Estimates for ideal, clean interfaces

Pm-3m CoAl(110) on P63/mcm Zr5Al3C(10-10) | ML-estimated r2SCAN+rVV10 | work of separation 3.68 J/m²
P4/mmm TiAl(101) on Pnnm Ti2Se(100) | ML-estimated r2SCAN+rVV10 | work of separation 2.89 J/m²
rhombohedral LiPb(10-11)/orthorhombic AgCuS(010) stack | ML-estimated r2SCAN+rVV10 (remark: this method failed a lab check: work of separation) | work of separation 1.3 J/m²
orthorhombic Pt2Ge3(100)/wurtzite-stannite Cu2MgSiSe4(110) stack | ML-estimated r2SCAN+rVV10 (remark: this method failed a lab check: work of separation) | work of separation 1.05 J/m²